Properties predicted by machine learning for possibly hypothetical materials:

With ML-DFT-HSE06, we obtain for a Ni-for-Mg substitution in MgCd2Se2S (space group Cmc21) (remark: further charges may be stable) a transition level ε(0/1+) measured from the VBM of 0.1 eV.
Calculations on a Hf-for-Lu substitution in Lu2WO6 (space group P212121) with ML-r2SCAN with HSE06 band edges (remark: further charges may be stable) yield a transition level ε(0/1+) measured from the VBM of 3.9 eV.
With ML-DFT-HSE06, we obtain for a Cl-for-Te substitution in antifluorite sodium telluride (remark: further charges may be stable) a transition level ε(0/1+) measured from the VBM of 2.8 eV.
With ML-DFT-HSE06, we obtain for a Tm-for-Ca substitution in cotunnite-type calcium fluoride (remark: further charges may be stable; 4f levels left out) a transition level ε(0/1+) measured from the VBM of 8.7 eV.
Calculations on a Co-for-Zn substitution in Ag2ZnIn2S5 (space group Cm) with ML-r2SCAN with HSE06 band edges (remark: further charges may be stable) yield a transition level ε(0/1+) measured from the VBM of 0.1 eV.
With ML-DFT-HSE06, we obtain for a B-for-C substitution in dimagnesium carbide (space group Fm-3m) (remark: further charges may be stable) a transition level ε(0/1+) measured from the VBM of 0.3 eV.
With ML-r2SCAN with HSE06 band edges, we obtain for a Re-for-W substitution in K2ZrW3O12 (space group R-3m) (remark: further charges may be stable) a transition level ε(0/1+) measured from the VBM of 2.9 eV.
With ML-DFT-HSE06, we obtain for In on La's site in LaV4InGeO10 (space group C2/c) (remark: further charges may be stable) a transition level ε(0/1+) measured from the VBM of 0.4 eV.
With ML-DFT-HSE06, we obtain for Sn on In's site in InVO4 (space group P2/c) (remark: further charges may be stable) a transition level ε(0/1+) measured from the VBM of 2.5 eV.
With ML-DFT-HSE06, we obtain for a Se-for-Sb substitution in half-Heusler TaRuSb (remark: further charges may be stable) a transition level ε(0/1+) measured from the VBM of 1.3 eV.
Calculations on an O monovacancy in BaLa2CuO5 (space group I4/mcm) with ML-DD-RSH-CAM (remark: further charges may be stable) yield a transition level ε(0/1+) measured from the VBM of 3.5 eV.
With ML-DFT-HSE06, we obtain for a Hf monovacancy in SnHf3O8 (space group Immm) (remark: further charges may be stable) a transition level ε(0/1+) measured from the VBM of 1.0 eV.
Calculations on an Ac-for-Hg substitution in Mg3HgO4 (space group Cmmm) with ML-DFT-HSE06 (remark: further charges may be stable) yield a transition level ε(0/1+) measured from the VBM of 2.1 eV.
With ML-r2SCAN with HSE06 band edges, we obtain for Ti vacancy in CaTi2O5 (space group Pnma) (remark: further charges may be stable) a transition level ε(0/1+) measured from the VBM of 1.5 eV.
With ML-DFT-HSE06, we obtain for a N-for-S substitution in SrAu2S2 (space group I41/amd) (remark: further charges may be stable) a transition level ε(0/1+) measured from the VBM of 0.2 eV.
Calculations on a Si-for-Ga substitution in LaAg16Ga8Al7Se32 (space group P-4) with ML-r2SCAN+rVV10 with HSE06 band edges (remark: further charges may be stable) yield a transition level ε(0/1+) measured from the VBM of 1.8 eV.